Machine-learning estimates, not calculations

[ML-estimated DFT-HSE06] 4H-SiC (space group P6_3mc), vanadium interstitial defect paired with a fluorine interstitial defect: binding energy of the complex for F(i)^{-} + vanadium(i)^{2+} ⇌ (F(i)–vanadium(i))^{+} (isolated defects minus complex) = 1.65 eV
[ML-HSE06] polar orthorhombic HfO2 (space group Pca21), substitutional Ca on the Hf sublattice paired with Ta at a Hf site: binding energy of the -7 complex = -1.26 eV
[estimated HSE06] α-Al2O3, tin at an aluminum site paired with an oxygen interstitial: pair binding energy (Sn_Al(+1) + O_i(0) → Sn_Al–O_i(+1)) = -0.01 eV
[ML-estimated HSE06] β-Ga2O3 (space group C2/m), complex of substitutional Nb on the Ga sublattice and interstitial Ga: binding energy (positive if they attract) (Fermi level at the host's own trapped hole's level) = -1.58 eV
[ML-predicted HSE06] wurtzite GaN (space group P63mc), complex of Be at a Ga site and an Y_Ga substitution: fixed-charge binding energy for Be_Ga(-1) + Y_Ga(0) → Be_Ga–Y_Ga(-1) = 0.2 eV
[estimated HSE06] wurtzite AlN, complex of iron replacing an aluminum atom and substitutional magnesium on the aluminum sublattice: pair binding energy (Fe_Al(+1) + Mg_Al(0) → Fe_Al–Mg_Al(+1)) = 0.25 eV
[ML-predicted HSE06] α-quartz SiO2, C on O's site next to Cd on Si's site: neutral-state association energy = 5.35 eV